Predictions of a model fitted to DFT for possibly hypothetical materials (not calculations)

Crystal; Space group; System; Method; Remark; Result
(0 0 1)-oriented triclinic C8H16MgO12 surface; #2; from the bulk band edges; ML-HSE06; -; ionisation energy 6.52 eV
amorphous bismuth(III) oxide; -; -; ML-r²SCAN+rVV10; a learned potential made the glass; mass density 8.33 g/cm^3
tetragonal DyBi2O4Br; #123; -; ML-r2SCAN; -; ε(0) 23.7
Co(10-10)/single-layer SnO contact; -; -; ML-r²SCAN+rVV10 with HSE06 band edges; this method failed a lab check; Schottky barrier height for electrons 1.78 eV